Surrogate-model predictions

formula; space group; system; functional; remark; result
monoclinic HfO2; P21/c; Ba on Hf's site next to interstitial N; estimated HSE06; shallow levels aren't counted; E_C − ε(-1/-3) 2.47 eV
hafnon, HfSiO4; -; La_Hf-Zn_Si complex; surrogate HSE06; -; complex binding energy with E_F at the valence band's top 0.03 eV